Predictions of a model fitted to DFT for possibly hypothetical materials:

When tetragonal actinium cobalt silicide (AcCo₂Si₂) (P4/nmm) is calculated with ML-r2SCAN meta-GGA, the width of hyperbolic range is 0.00 eV.